Estimates for ideal, clean interfaces

| crystal | method | remark | result |
|---|---|---|---|
| Pbcn Mo2C(010) on C2/m MgV2O6(001) | surrogate r2SCAN+rVV10 | this method failed a lab check: work of separation | work of separation (WoS) 1.98 J/m^2 |
| Ca(001) coating on YVO4(110) | surrogate r2SCAN+rVV10 | this method failed a lab check: a work of adhesion's change between two substrates | interfacial cleavage energy 1.33 J/m^2 |
| YTaO4(001) (P2/c)/YCuO2(10-10) (P6_3/mmc) | surrogate r2SCAN+rVV10 | - | work of separation (WoS) 1.21 J/m^2 |
| Ag(111) (Fm-3m)/Zr5Al3C(10-10) (P6_3/mcm) | surrogate r2SCAN+rVV10 | - | work of separation (WoS) 2.5 J/m^2 |
| Pm-3m BaNbO3(110) on Pm-3m NbO(100) | surrogate r2SCAN+rVV10 | - | work of separation (WoS) 2.31 J/m^2 |
| Lu(0001) (P6_3/mmc)/NiSb(10-11) (P6_3/mmc) | surrogate r2SCAN+rVV10 | - | work of separation (WoS) 3.6 J/m^2 |
| RuAl(100) (Pm-3m)/Sr3Ti2O7(001) (I4/mmm) | surrogate r2SCAN+rVV10 | this method failed a lab check: work of separation | work of separation (WoS) 1.57 J/m^2 |
| Fm-3m K2Se(111) on Fm-3m Li2S(111) | surrogate r2SCAN+rVV10 | - | work of separation (WoS) 0.31 J/m^2 |
| P6/mmm YSi2(10-11) on F-43m SiGe(110) | surrogate r2SCAN+rVV10 | this method failed a lab check: work of separation | work of separation (WoS) 1.79 J/m^2 |
| BeSe(110) (F-43m)/BN(110) (F-43m) | surrogate r2SCAN+rVV10 | - | work of separation (WoS) 1.03 J/m^2 |
| LiRhO2(0001) (R-3m)/Cs2Se3(110) (Cmc2_1) | surrogate r2SCAN+rVV10 | - | work of separation (WoS) 0.54 J/m^2 |
| I4/mcm Mo5Ge3(100) on P3221 SiO2(01-11) | surrogate r2SCAN+rVV10 | this method failed a lab check: work of separation | work of separation (WoS) 1.68 J/m^2 |
| PdGa(110) (P2_13)/InS(100) (Pnnm) | surrogate r2SCAN+rVV10 | this method failed a lab check: work of separation | work of separation (WoS) 1.01 J/m^2 |
| Fm-3m TaC(100) on P-3m1 BaMg2As2(0001) | surrogate r2SCAN+rVV10 | this method failed a lab check: work of separation | work of separation (WoS) 0.94 J/m^2 |
| Pd(110) (Fm-3m)/Si3N4(10-10) (P31c) | surrogate r2SCAN+rVV10 | this method failed a lab check: work of separation | work of separation (WoS) 2.58 J/m^2 |
| SiTe2(01-11) (P-3m1)/Ca2Ge(001) (Pnma) | surrogate r2SCAN+rVV10 | this method failed a lab check: work of separation | work of separation (WoS) 1.24 J/m^2 |
| P21/c Pb2O3(10-1) on I4/mcm KInTe2(110) | surrogate r2SCAN+rVV10 | - | work of separation (WoS) 0.93 J/m^2 |
| Im-3m K(110) on Fm-3m ZrB12(110) | surrogate r2SCAN+rVV10 | - | work of separation (WoS) 1.48 J/m^2 |
| HfW2(100) (Fd-3m)/Sr2Sn(001) (Pnma) | surrogate r2SCAN+rVV10 | this method failed a lab check: work of separation | work of separation (WoS) 2.12 J/m^2 |
| NiAl(110) coating on Pd2Si(10−11) | surrogate r2SCAN+rVV10 | this method has passed no lab check, and failed one on pairs that react | interfacial cleavage energy 2.95 J/m^2 |
| ZrSe3(001) (P2_1/m)/GaN(11-20) (P6_3mc) | surrogate r2SCAN+rVV10 | - | work of separation (WoS) 0.4 J/m^2 |
| P63/mmc Tb(0001) on Fm-3m TiC(100) | surrogate r2SCAN+rVV10 | - | work of separation (WoS) 2.81 J/m^2 |
| Fm-3m Fe3Si(100) on Im-3m Cr(100) | surrogate r2SCAN+rVV10 | - | work of separation (WoS) 4.42 J/m^2 |
| LaInO3(100) (Pnma)/PrOI(001) (P4/nmm) | surrogate r2SCAN+rVV10 | - | work of separation (WoS) 0.29 J/m^2 |